All results below come from a machine-learned surrogate that estimates what the named method would give; none is a calculation or measurement. Some random noise has been added.

For the pairing energy (isolated neutral defects minus neutral pair, positive if bound) for the Re-on-Ge substitution as a nearest neighbour of substitutional Hf on the Ge site in germanium, the surrogate HSE06 value is about 1.2 eV.
Within surrogate r2SCAN, the relaxed work of adhesion for Al3Sc(111)/ZrC(001) (rock salt structure) with H at an areal density of 11.3 nm^-2 between film and substrate (remark: not checked against measurements) comes to 1.31 J/m2.
Density functional theory with surrogate r2SCAN puts the interfacial work of separation for the interface between Sn(100) and HfC(001) (rock salt structure) containing N at 3.7 atoms per nm² (remark: not checked against measurements) at 0.9 J/m2.
The value we adopt for the surrogate HSE06 pairwise binding energy of interstitial Cr immediately neighbouring Sn occupying one Ge site in germanium (remark: all defects neutral) is 0.1 eV.
The entry for a single N atom replacing Si at the plane of contact between HfMo2 (relaxed from COD 1522747) and SiGe(001) (remark: an idealized interface) records the surrogate r2SCAN segregation energy (final minus initial energy as the dopant leaves the semiconductor interior for the best interface site) as about -2.14 eV.
If surrogate r2SCAN+rVV10 is used for Si-ended X1 oxyorthosilicate-type La2SiO5(010) coated with CuAu(101), with 8.1e14 O atoms per square centimetre at the boundary (remark: this method failed a lab check: a work of adhesion's change between two substrates), the resulting work of separation is 1.3 J/m2.
Based on surrogate HSE06, the binding energy (cost of moving the two defects far apart, all species neutral) for tetragonal SrTiO3 with B occupying one Sr site sitting right next to one Cr atom in an interstitial position is estimated at 2.1 eV.
The surrogate r2SCAN prediction for the dopant segregation energy (best interface site relative to the semiconductor interior, negative if the interface is preferred) of Se on a host lattice site at the buried interface of amorphous Al0.6Nd0.4O1.5-covered Si(001) (remark: an idealized interface; a learned potential made the glass) is -0.8 eV.
The surrogate r2SCAN+rVV10 value of the interfacial work of separation (both surfaces relaxed, impurity retained by the one that binds it more strongly) for K(110) deposited over an amount of H equivalent to 4.50 ML on calcium hexaboride-type LaB6(111) (remark: this method has passed no lab check, and failed one on pairs that react) is about 0.8 J/m².
For a system consisting of the Co_Mg substitutional defect with a vacancy on the O sublattice as its nearest neighbour in MgO (Fm-3m), the surrogate HSE06 defect-pair binding energy (all species neutral, positive for attraction) is 1.8 eV.
Using surrogate r2SCAN+rVV10, we find that the relaxed adhesion energy (work per area to split the interface, minimized over which surface keeps the impurity) for W(110) on LaScO3(100) (orthorhombic perovskite structure) with an amount of Cl equivalent to 0.92 ML trapped beneath the film (remark: this method failed a lab check: a work of adhesion's change between two substrates) is 0.65 J/m².
Entry for the complex formed when the S interstitial joins a dopant-vacancy complex of composition C4V in Ge (Fd-3m): surrogate HSE06 interstitial detachment energy (cost of moving the added interstitial far from the cluster, all species neutral) = about 2.7 eV.
Applied to C at a site normally held by Ge at the boundary between Ge(001) and a film of amorphous Tm0.9Zn0.1O1.45 (remark: an idealized interface; a learned potential made the glass), surrogate r2SCAN gives the interface segregation energy (referenced to the dopant inside the semiconductor, negative if the best interface site attracts it) as about -0.52 eV.
The surrogate HSE06 result for the defect binding energy (pair and separate parts all uncharged, positive means bound) of a single Ta adatom with Sr substituting for Mo as its nearest neighbour in monolayer MoS2 is 6.1 eV.
In the surrogate r2SCAN description of an overlayer of TiN(001) on rock salt-type HfC(001) with a sheet density of 7.0e14 B atoms per cm² at the buried interface (remark: not checked against measurements), the interfacial work of separation (both surfaces relaxed, impurity retained by the one that binds it more strongly) is 1.5 J/m².
Note on a complex of an interstitial Sc atom and the P-on-Sn substitution at nearest-neighbour separation in litharge-type SnO: binding energy (energy released when two neutral defects form a neutral pair) with surrogate HSE06 is about 0.8 eV.
Question: For an interstitial Na atom at the boundary between Si(001) and a film of Ga (remark: an idealized interface), what is the best-site segregation energy (interface minus semiconductor interior) in surrogate r2SCAN? Answer: -2.2 eV.
In the case of an interstitial Au atom with the Sc interstitial as its nearest neighbour in α-quartz SiO2, the pairing energy (isolated neutral defects minus neutral pair, positive if bound) from surrogate HSE06 is 3.57 eV.
